Output of a DFT surrogate for possibly hypothetical materials:

Calculations on Al31Sn2Bi15Te16 [P1] with ML-HSEsol yield a heat of formation of -0.22 eV per atom.